PbHf$_{0.25}$Sn$_{0.75}$O$_{3}$/BaSnO$_{3}$ heterojunction (substrate: PbZrO$_{3}$(001)) by an ML model of a dielectric-dependent hybrid + SOC (remark: this method failed a lab check) -> band offset VBM(PbHf$_{0.25}$Sn$_{0.75}$O$_{3}$) − VBM(BaSnO$_{3}$) 1.01 eV
LaGaO$_{3}$/PbSnO$_{3}$ heterojunction (substrate: NaNbO$_{3}$(001)) by an ML model of a dielectric-dependent hybrid + SOC (remark: this method failed a lab check) -> band offset VBM(LaGaO$_{3}$) − VBM(PbSnO$_{3}$) -0.69 eV